Estimated by a model fitted to DFT

We ran estimated r²SCAN+rVV10 on P4132 Ta3Al2C(110) on P42/mnm MoO2(001) and found that its work of separation is 3.21 J/m².
We ran estimated r²SCAN+rVV10 on Nb (110) on top of NbN (001) (remark: this method has passed no lab check, and failed one on pairs that react) and found that its work of separation is 3.09 J/m².
When monoclinic ZrMo2O8 (001)/cubic IrP3 (110) is calculated with estimated r²SCAN+rVV10, the work of separation is 1 J/m².
When rhombohedral Ti5Al2C3 (0001)/orthorhombic WP2 (010) is calculated with estimated r²SCAN+rVV10, the work of separation is 3.63 J/m².
We ran estimated r²SCAN+rVV10 on tetragonal Co2B (110)/orthorhombic Pt2Ge3 (001) and found that its work of separation is 3.89 J/m².
We ran estimated r²SCAN+rVV10 on hexagonal Pt2Si3 (0001)/cubic PtIn2 (111) and found that its work of separation is 1.75 J/m².
When orthorhombic Pt3Ge2 (001)/cubic Ir2P (100) is calculated with estimated r²SCAN+rVV10, the work of separation is 3.46 J/m².
We ran estimated r²SCAN+rVV10 on R-3m Bi(0001) on Pn-3m Cu2O(111) (remark: this method failed a lab check: work of separation) and found that its work of separation is 0.81 J/m².
We ran estimated r²SCAN+rVV10 on orthorhombic Ag2SiO3 (011)/cubic NaI (110) and found that its work of separation is 1.1 J/m².
When hexagonal Hf5Si3 (0001)/orthorhombic Bi2O2S (021) is calculated with estimated r²SCAN+rVV10 (remark: this method failed a lab check: work of separation), the work of separation is 2.63 J/m².
When TiSi2 (010) [Cmcm]/rhombohedral B (01-12) is calculated with estimated r²SCAN+rVV10 (remark: this method failed a lab check: work of separation), the work of separation is 4.19 J/m².
We ran estimated r²SCAN+rVV10 on cubic Ag (111)/tetragonal Sr3Ti2O7 (001) (remark: this method failed a lab check: work of separation) and found that its work of separation is 0.7 J/m².
We ran estimated r²SCAN+rVV10 on trigonal Sc2C (0001)/orthorhombic TiB (101) and found that its work of separation is 3.38 J/m².
We ran estimated r²SCAN+rVV10 on tetragonal Sr2ZnN2 (001)/cubic MnSe (100) and found that its work of separation is 1.36 J/m².
We ran estimated r²SCAN+rVV10 on hexagonal Al5C3N (0001)/hexagonal CuScO2 (10-10) and found that its work of separation is 0.85 J/m².
We ran estimated r²SCAN+rVV10 on P6/mmm YB2(10-10) on P6/mmm LaGa2(0001) and found that its work of separation is 3.88 J/m².
When tetragonal SrGa4 (101)/tetragonal LaOBr (001) is calculated with estimated r²SCAN+rVV10 (remark: this method failed a lab check: work of separation), the work of separation is 0.5 J/m².
We ran estimated r²SCAN+rVV10 on P63/mcm Hf5Si3(10-10) on R-3c LaCuO3(11-20) and found that its work of separation is 7.07 J/m².
When tetragonal NbGa3 (001)/rhombohedral MoB2 (10-14) is calculated with estimated r²SCAN+rVV10, the work of separation is 3.15 J/m².
When hexagonal Ti2AlC (0001)/monoclinic Ta6S (10-1) is calculated with estimated r²SCAN+rVV10, the work of separation is 4.03 J/m².
We ran estimated r²SCAN+rVV10 on cubic YB12 (111)/hexagonal BaAl2O4 (10-10) (remark: this method failed a lab check: work of separation) and found that its work of separation is 1.82 J/m².
We ran estimated r²SCAN+rVV10 on Pt3Sn (111) on top of V-terminated V3Si (001) (remark: this method has passed no lab check, and failed one on pairs that react) and found that its work of separation is 4.1 J/m².
We ran estimated r²SCAN+rVV10 on rhombohedral Ni3S2 (10-11)/tetragonal ZrH2 (101) and found that its work of separation is 1.85 J/m².
We ran estimated r²SCAN+rVV10 on cubic ErMg (100)/tetragonal Hf2Ge (112) and found that its work of separation is 2.79 J/m².
We ran estimated r²SCAN+rVV10 on Pm-3m HoMg(110) on P-4m2 HgCdTe2(112) [zincblende (110)] (remark: this method failed a lab check: work of separation) and found that its work of separation is 1.92 J/m².
We ran estimated r²SCAN+rVV10 on Im-3m Ir3Ge7(100) on Fd-3m MgRh2O4(100) (remark: this method failed a lab check: work of separation) and found that its work of separation is 3.35 J/m².
When Pnma PtGe(011) on P-3m1 SiTe2(10-10) is calculated with estimated r²SCAN+rVV10, the work of separation is 0.79 J/m².
We ran estimated r²SCAN+rVV10 on Cu (001) on top of VB (101) (remark: this method has passed no lab check, and failed one on pairs that react) and found that its work of separation is 3.45 J/m².
When TiSi2 (010) [Fddd]/trigonal TiSe2 (0001) is calculated with estimated r²SCAN+rVV10, the work of separation is 0.78 J/m².
When cubic Cr (111)/hexagonal Hf (0001) is calculated with estimated r²SCAN+rVV10, the work of separation is 3.54 J/m².
We ran estimated r²SCAN+rVV10 on HfO2 (011) [Pbca]/orthorhombic Si2N2O (100) and found that its work of separation is 3.06 J/m².
We ran estimated r²SCAN+rVV10 on cubic RuS2 (100)/cubic CaS (100) and found that its work of separation is 1.03 J/m².